ML estimates (not first-principles results)

ML-r2SCAN run on K2SnTeO6 (R3) finished: ΔHf = -1.66 eV atom⁻¹